Properties predicted by machine learning for possibly hypothetical materials (not simulated directly):

monoclinic Mn2TiS6 (space group C2/m, No. 12) by ML-r²SCAN shifted to the HSE06 gap + spin-orbit coupling => birefringence at long wavelengths 1.13
C28H37N3O9 (space group P1) by ML-r²SCAN+rVV10 shifted to the HSE06 gap => birefringence at long wavelengths 0.214
SrMg2MnH8 (space group P-3m1) by ML-r²SCAN shifted to the HSE06 gap => birefringence at long wavelengths 0.039
orthorhombic Cs4As3P3 (space group Fmmm, No. 69) by ML-r²SCAN+rVV10 shifted to the HSE06 gap => birefringence at long wavelengths 0.43